Machine-learning estimates, not calculations

Q: What does ML-HSE give for the Y-Na pair (Y_Ga–Na_i) in zinc blende GaP?
A: The complex binding energy (Fermi level in the middle of the gap, > 0 is attractive) is 0.13 eV.

Task: estimate the ML-estimated HSE result for the vacancy-vacancy pair (VSi–VZr) in zircon (ZrSiO4).
Answer: complex binding energy (neutral defects, > 0 is attractive) 1.8 eV

Task: estimate the estimated HSE result for the S-Li pair (S_N–Li_i) in wurtzite GaN.
Answer: complex binding energy ((S_N–Li_i)^2+ formed from S_N^1+ + Li_i^1+, > 0 is attractive) -0.42 eV

Q: What does ML-HSE give for the Sn-Y pair (SnZr–YZr) in monoclinic ZrO2 in P21/c, #14?
A: The complex binding energy ((Sn_Zr–Y_Zr)^1- formed from Sn_Zr^0 + Y_Zr^1-, > 0 is attractive) is 0.11 eV.

Task: estimate the ML-estimated HSE result for the complex formed by substitutional Be on the C site and a vanadium interstitial in 4H-SiC in P63mc, #186.
Answer: complex binding energy (neutral defects, > 0 is attractive) 4.61 eV

Task: estimate the surrogate HSE result for the Be-Zr pair (BeY–ZrY) in cubic Y2O3.
Answer: complex binding energy ((Be_Y–Zr_Y)^0 formed from Be_Y^1- + Zr_Y^1+, > 0 is attractive) 0.52 eV

Task: estimate the ML-predicted HSE result for the Co-F pair (Co_i–F_i) in monoclinic HfO2.
Answer: complex binding energy (Fermi level at the conduction band minimum, > 0 is attractive) 0.21 eV

Task: estimate the estimated HSE result for Fe on Ti's site next to interstitial Be in tetragonal SrTiO3 in I4/mcm.
Answer: complex binding energy ((Fe_Ti–Be_i)^0 formed from Fe_Ti^2- + Be_i^2+, > 0 is attractive) 0.46 eV

Task: estimate the ML-HSE result for As on N's site next to interstitial vanadium (V, which isn't a vacancy) in BN in F-43m.
Answer: complex binding energy (neutral defects, > 0 is attractive) 0.95 eV

Task: estimate the ML-predicted HSE result for As on Si's site next to Cr on Si's site in diamond cubic Si in Fd-3m.
Answer: complex binding energy ((As_Si–Cr_Si)^1+ formed from As_Si^1+ + Cr_Si^0, > 0 is attractive) 0.47 eV

Q: What does ML-estimated HSE give for the B-Be pair (BIn–BeIn) in cubic InP in F-43m, #216?
A: The complex binding energy ((B_In–Be_In)^1+ formed from B_In^0 + Be_In^1- + 2 h⁺, > 0 is attractive) is -0.03 eV.

Task: estimate the estimated HSE result for the Sb-C pair (Sb_C–C_i) in cubic diamond (C).
Answer: complex binding energy (neutral defects, > 0 is attractive) 4.89 eV

Task: estimate the ML-estimated HSE result for the Re-Sn pair (ReLa–SnLa) in hexagonal La2O3 in P-3m1, #164.
Answer: complex binding energy ((Re_La–Sn_La)^3+ formed from Re_La^2+ + Sn_La^1+, > 0 is attractive) 0.29 eV

Task: estimate the ML-HSE result for N on O's site next to interstitial C in HfSiO4 in I41/amd.
Answer: complex binding energy (Fermi level in the middle of the gap, > 0 is attractive) 2.45 eV

Task: estimate the ML-HSE result for the Re-Sr pair (ReHf–SrHf) in HfZrO4 in Pc, #7 (ordered mixed crystal).
Answer: complex binding energy ((Re_Hf–Sr_Hf)^0 formed from Re_Hf^2+ + Sr_Hf^2-, > 0 is attractive) 0.86 eV

Q: What does estimated HSE give for Mo on Ga's site next to a vacancy of As in zinc-blende GaAs in F-43m?
A: The complex binding energy ((Mo_Ga–V_As)^0 formed from Mo_Ga^1+ + V_As^1-, > 0 is attractive) is 1.41 eV.

Task: estimate the ML-predicted HSE result for the P-vacancy pair (PF–VCa) in fluorite CaF2.
Answer: complex binding energy (neutral defects, > 0 is attractive) 7.77 eV

Task: estimate the ML-predicted HSE result for the Mo-In pair (Mo_In–In_i) in bixbyite In2O3 in Ia-3, #206.
Answer: complex binding energy (Fermi level at the conduction band minimum, > 0 is attractive) 0.78 eV

Q: What does ML-HSE give for the Br-Na pair (BrS–NaMo) in molybdenite (MoS2) in P63/mmc, #194?
A: The complex binding energy (neutral defects, > 0 is attractive) is 2.5 eV.

Task: estimate the ML-predicted HSE result for the Si-vacancy pair (SiZn–VZn) in InGaZnO4 in P2/m, #10 (ordered mixed crystal).
Answer: complex binding energy ((Si_Zn–V_Zn)^1+ formed from Si_Zn^2+ + V_Zn^1-, > 0 is attractive) 1.29 eV

Task: estimate the surrogate HSE result for Ca on Si's site next to interstitial vanadium (V, which isn't a vacancy) in α-quartz SiO2 in P3221.
Answer: complex binding energy ((Ca_Si–vanadium_i)^2- formed from Ca_Si^2- + vanadium_i^0, > 0 is attractive) 0.91 eV

Task: estimate the ML-predicted HSE result for the Be-Ga pair (BeGe–GaSi) in zinc blende SiGe (ordered mixed crystal).
Answer: complex binding energy (Fermi level in the middle of the gap, > 0 is attractive) -0.95 eV

Task: estimate the ML-estimated HSE result for the Mo-Na pair (MoSi–NaSi) in Si2N2O in Cmc21, #36.
Answer: complex binding energy ((Mo_Si–Na_Si)^2- formed from Mo_Si^0 + Na_Si^2-, > 0 is attractive) 1.73 eV

Task: estimate the surrogate HSE result for the Y-K pair (Y_Al–K_i) in rhombohedral LaAlO3 in R-3c, #167.
Answer: complex binding energy (neutral defects, > 0 is attractive) 0.11 eV